Properties predicted by machine learning (not first-principles results)

With ML-r2SCAN+rVV10, we obtain for amorphous 84.4ZnO-8.7In2O3-6.9Al2O3 (mol%) (remark: a learned potential made the glass) a formation energy E_f of -1.80 eV per atom.